Estimates, from a fitted model

ML-estimated E_g [eV]
BaLi4B2O6: 6.37
SrLu2Ga4Ru4O18: 0.89
Ag0.05Cu1.95GeTeSe2: 0.75
Ca2MnO2Te2Tl2: 1.32
Ba3InP3: 1.07
Lu0.91Dy0.09VO4: 3.74
Ga0.83Sb1.17Se0.003: 0.56
Sn2SbO1.75Se0.25Cl3: 2.53
K2Li3P3O10 (space group C2/c): 7.58
NaMn0.99PPd0.01O4: 4.66
AlPH2O3 (space group Pna2_1): 6.90
zinc indate: 3.07
BaGeS4Zn (space group Ama2): 3.53
Cs2ZnSn3Te8 (space group P2_12_12_1): 1.12
Cs2SnBr3Cl3: 3.52
Ba3InNdS6: 2.83